{"formula": "Ba2Ga5Zn", "sg": "Cm", "xc": "ML-r²SCAN", "wavelength at the reflectance minimum [nm]": 595}
{"formula": "La4RhTe", "sg": "C2/c", "xc": "ML-r²SCAN", "atomization energy per atom with SOC [eV/atom]": 4.61}
{"formula": "NdTaO4", "sg": "C2/c", "xc": "ML-r²SCAN", "remark": "4f moments left out", "net magnetic moment μ [μB/atom]": 0.000}
{"formula": "Mo4K3O12", "sg": "Im-3, no. 204", "xc": "ML-r2SCAN+U", "imaginary part of the dielectric function at 633 nm": 0.6}
{"formula": "Cmce BaB2Se6(001) on C2/c CaGa4S7(110)", "xc": "ML-r2SCAN+rVV10 with HSE06 band edges", "CBM of BaB2Se6 relative to CaGa4S7 [eV]": -0.28}
{"formula": "SnMgSm", "sg": "P-42m, no. 111", "xc": "ML-r²SCAN", "ρλ product along the best axis [×10⁻¹⁶ Ω m²]": 23.0}
{"formula": "Sr2Au4InAl3", "sg": "P-4m2", "xc": "ML-r²SCAN", "absorptive part of the interband relative permittivity at 0.75 eV": 49.4}
{"formula": "Y3RhPd2", "sg": "P4/mmm", "xc": "ML-r²SCAN", "absorptive part of the interband relative permittivity at 3 eV": 6.30}
{"formula": "Sr10Ti5Te8S12", "sg": "P4mm", "xc": "ML-r2SCAN+rVV10 shifted to the HSE06 gap", "refractive index n (λ = 589 nm)": 3.20}
{"formula": "PtNi2Fe3", "sg": "P4/mmm, no. 123", "xc": "ML-r²SCAN", "ρ × λ (worst axis) [×10⁻¹⁶ Ω m²]": 10.4}
{"formula": "ZnLaGe", "sg": "I41md, no. 109", "xc": "ML-r²SCAN", "absorptive part of the interband relative permittivity at 3 eV": 13.0}
{"formula": "Ca4Sb2O", "sg": "I4/mmm", "xc": "ML-HSE06", "n": 2.74}